ML-r2SCAN predicts that tetragonal HfNi<sub>2</sub>Ir intermetallic (P4/mmm) has a reflectance at 550 nm of 59 %.
ML-r2SCAN predicts that tetragonal Ce<sub>5</sub>Ga<sub>3</sub> intermetallic (P4/ncc) has a current spin polarization of -32 %.